Neural-network predictions for known or invented materials (not first-principles results):

Ru2B3 on GaP(110) / ML-r2SCAN / interface energy: 1.22 J/m²
Pt2Si/GaAs(110) interface / ML-r2SCAN / interface energy: 0.85 J/m²
VN on 3C-SiC(001) / ML-r2SCAN / interface energy: 1.11 J/m²
ErGa3/InGaAs2(001) interface / ML-r2SCAN / interface energy: 0.08 J/m²
MgCu2 on SiGe(001) / ML-r2SCAN / interface energy: 0.62 J/m²
Ta3Au on In2AsP(110) / ML-r2SCAN / interface energy: 0.59 J/m²
PdSi on BAs(001) / ML-r2SCAN / interface energy: 0.77 J/m²
LaRh2/ZnO(0001) interface / ML-r2SCAN / interface energy: -2.87 J/m²
LaRh3 on AlN(000-1) / ML-r2SCAN / interface energy: 1.54 J/m²
ScGa/3C-SiC(001) interface / ML-r2SCAN / interface energy: 1.55 J/m²
TaV2/Ge(111) interface / ML-r2SCAN / interface energy: 0.25 J/m²
CoGa/ZnTe(110) interface / ML-r2SCAN / interface energy: 0.99 J/m²